Estimates, from a fitted model

Columns: ML-estimated fundamental gap [eV]; ML-estimated Debye temperature [K]; ML-estimated point of fusion [K]; ML-estimated formation enthalpy [eV/atom]
CsLi2O3 (Cmcm): 3.47 313 985 -1.54
Si$_{3}$CuO$_{7}$: 3.84 511 1477 -2.71
Si0.96Ge0.04O2: 8.28 571 1442 -3.10
KBi$_{3}$Se$_{5}$: 0.48 161 998 -0.51
Ge$_{0.61}$Sn$_{0.39}$Bi$_{4}$Te$_{7}$: 0.20 153 815 -0.20
TlSmTe$_{2}$ (R$\bar{3}$m, No. 166): 0.93 155 1440 -1.18
K2As2S6 (Immm): 2.37 197 673 -0.62
Zn$_{0.84}$S$_{0.7}$Ga$_{0.3}$As$_{0.16}$: 2.19 315 1413 -0.78
MgV3S4: 0.77 442 1999 -1.25
Sr$_{2}$SMoO$_{6}$: 3.29 323 1369 -2.51
CuPdP$_{2}$S$_{6}$: 1.77 210 825 -0.34
Ag$_{3}$BiTe$_{2.1}$Se$_{0.9}$: 0.70 123 839 -0.16
KFeAs$_{2}$O$_{7}$: 2.45 381 1191 -1.67
FeZnRe$_{3}$O$_{8}$: 1.00 413 1528 -1.63
Ge$_{2}$TeS: 0.85 201 835 -0.24
La2Mg6Zr4O17: 5.50 579 2222 -3.52
TeMnO4: 2.52 431 1370 -1.54
Hg$_{0.01}$Ba$_{0.99}$Cu$_{2}$SnSe$_{4}$: 1.62 214 1109 -0.84
K$_{0.03}$Rb$_{0.97}$GeCl$_{3}$: 3.86 158 492 -1.50
Ce$_{0.9}$Pr$_{0.1}$O$_{1.99}$: 3.11 445 2688 -3.76
Fe$_{0.12}$Co$_{0.88}$O (Fm$\bar{3}$m, No. 225): 2.84 499 1750 -1.33
GaN$_{0.98}$As$_{0.02}$: 3.04 624 2219 -0.71
Na2ZnSnSe4: 2.05 189 1017 -0.88
SrSm$_{2}$Ti$_{3}$O$_{10}$: 3.34 519 1978 -3.55